crystal & space group & method & magnitude of the valence-band spin splitting [meV] \\
\hline
Cu2NiSiO5 & C2/m & ML-r²SCAN with spin–orbit coupling & 0.01 \\
Ba4Al2Te2S5 & P4/mbm & ML-r²SCAN with spin–orbit coupling & 0.00 \\
actinium silver chromium selenide AcAgCr2Se8 & P-3m1 & ML-r²SCAN with spin–orbit coupling & 0.00 \\
RaCaSiO4 & Pnma & ML-r²SCAN with spin–orbit coupling & 0.00 \\
lithium niobium selenide Li3NbSe4 & Pmn21 & ML-r²SCAN with spin–orbit coupling & 0.13 \\
K2GeO3 & Pnma & ML-r²SCAN with spin–orbit coupling & 0.00 \\
ZnScFrO4 & P21/m & ML-r²SCAN with spin–orbit coupling & 0.00 \\
RbNa2Ta2Ag3O8 & P63/mmc & ML-r²SCAN with spin–orbit coupling & 0.00 \\
C14H18Ta4O12Zn & P-1 & ML-r²SCAN with spin–orbit coupling & 0.00 \\
cesium lithium fluoride CsLiF2 & Pbam & ML-r²SCAN with spin–orbit coupling & 0.00 \\
HgMgS2 & Pna21 & ML-r²SCAN with spin–orbit coupling & 0.21 \\
C8H16V2O3 & P-1 & ML-r²SCAN with spin–orbit coupling & 0.00 \\
cerium tungsten oxide CeWO4 & Pnna & ML-r²SCAN with spin–orbit coupling & 0.00 \\
Ba2NiPoO6 & Fm-3m & ML-r²SCAN with spin–orbit coupling & 0.00 \\
Sr4TeS3 & P2/c & ML-r²SCAN with spin–orbit coupling & 0.00 \\
C26H42Si2 & P-1 & ML-r²SCAN with spin–orbit coupling & 0.00 \\